Values estimated by a neural network for materials that may not exist

ZnZr4S8 (R-3m)
functional: ML-DFT-r2SCAN
compression modulus: 51.4 GPa

V2P4Pd5Pt8 (P-4)
functional: ML-r²SCAN+rVV10
compression modulus: 214 GPa

MgThGa3As3 (P4/nmm)
functional: ML-r²SCAN+rVV10
compression modulus: 71 GPa

Au1 Np1 S3 Tl1 (Cmcm, #63)
functional: ML-DFT-r2SCAN
compression modulus: 36.0 GPa

Bi2 Ca8 O20 Pt7 Zr1 (P-1, #2)
functional: ML-r²SCAN+rVV10
compression modulus: 129 GPa

C1 Ga5 Zr4 (P4/mmm, #123)
functional: ML-DFT-r2SCAN
compression modulus: 120 GPa

Rb2KAg3Bi2 (P-421m)
functional: ML-r²SCAN+rVV10
compression modulus: 20.1 GPa

Sr3Mg2Al7 (R-3m)
functional: ML-DFT-r2SCAN
compression modulus: 51.2 GPa

Au1 Ba2 Si3 (I4/mmm, #139)
functional: ML-DFT-r2SCAN
compression modulus: 58 GPa

Cr3N2 (C2/m)
functional: ML-DFT-r2SCAN
compression modulus: 166 GPa

Mg4 Mo1 O11 Pt2 (Ibam, #72)
functional: ML-r²SCAN+rVV10
compression modulus: 142 GPa

Sc2TaC2 (I4/mmm)
functional: ML-r²SCAN+rVV10
compression modulus: 154 GPa

Au2 In6 Sc6 W7 (Pmm2, #25)
functional: ML-r²SCAN+rVV10
compression modulus: 134 GPa

Ba24 Mo7 Nb1 O48 (P1, #1)
functional: ML-r²SCAN+D4
compression modulus: 85 GPa

LiBePS4 (I-4)
functional: ML-r²SCAN+rVV10
compression modulus: 38.4 GPa

LaMg2CuSi (I4mm)
functional: ML-DFT-r2SCAN
compression modulus: 66 GPa